Estimates from a network trained on simulations for possibly hypothetical materials

| Compound | Symmetry | Method | Long-wavelength refractive index |
|---|---|---|---|
| SbMnCrO4 | P-1 | ML-r2SCAN+U shifted to the HSE06 gap | 2.3 |
| Ba2SrCl6 | P21/c | ML-r2SCAN+U+rVV10 shifted to the HSE06 gap | 1.7 |
| cesium rubidium bismuth chloride (CsRb2BiCl6) | C2 | ML-r2SCAN shifted to the HSE06 gap+SOC | 1.7 |
| sodium tin cerium oxide (Na4SnCeO6) | R-3m | ML-r2SCAN shifted to the HSE06 gap | 1.8 |
| rubidium sodium iron chloride (RbNaFe2Cl8) | C2/m | ML-r2SCAN+U+rVV10 shifted to the HSE06 gap | 1.7 |
| strontium iridium oxide (SrIrO3) | C2/m | ML-r2SCAN shifted to the HSE06 gap | 3.4 |
| Ho2CuS2O14Th2 | P-1 | ML-r2SCAN shifted to the HSE06 gap | 1.8 |
| CsBrF6 | R-3 | ML-r2SCAN shifted to the HSE06 gap | 1.7 |
| rubidium lutetium tungsten oxide (RbLuW2O8) | C2/c | ML-r2SCAN shifted to the HSE06 gap | 2.1 |
| Ga2FeGeO6 | P-1 | ML-r2SCAN+U shifted to the HSE06 gap | 1.9 |
| cesium silver beryllium chloride (CsAgBeCl4) | P2_1/m | ML-r2SCAN+rVV10 shifted to the HSE06 gap | 1.7 |
| C2F10N2Br2 | C2/m | ML-r2SCAN+rVV10 shifted to the HSE06 gap | 1.54 |
| K2PaTe3 | C2/m | ML-r2SCAN+rVV10 shifted to the HSE06 gap | 2.2 |
| MoVAgTeO8 | P2/c | ML-r2SCAN shifted to the HSE06 gap | 2.3 |
| FeAsO4 | Pmn2_1 | ML-r2SCAN+U shifted to the HSE06 gap | 1.9 |
| barium platinum oxide (Ba2Pt7O16) | R-3 | ML-r2SCAN shifted to the HSE06 gap | 2.5 |
| silver lead bromide (AgPb2Br5) | C2/c | ML-r2SCAN shifted to the HSE06 gap+SOC | 2.4 |
| BiNiO2F | Cc | ML-r2SCAN+rVV10 shifted to the HSE06 gap | 2.2 |
| Co(NH3)6(OCN)Br2 | C2/m | ML-r2SCAN+rVV10 shifted to the HSE06 gap | 1.7 |
| silver calcium tantalum phosphide (Ag5CaTaP4) | Cc | ML-r2SCAN+rVV10 shifted to the HSE06 gap | 3.5 |
| FeMn3Sc2Zr3F21 | Cmcm | ML-r2SCAN+U shifted to the HSE06 gap | 1.55 |
| GdRbBr6 | C2 | ML-r2SCAN+rVV10 shifted to the HSE06 gap | 1.8 |
| Na2ZrSe3 | C2/m | ML-r2SCAN+rVV10 shifted to the HSE06 gap | 2.6 |
| Tl2U3O20N4 | P-1 | ML-r2SCAN shifted to the HSE06 gap | 1.8 |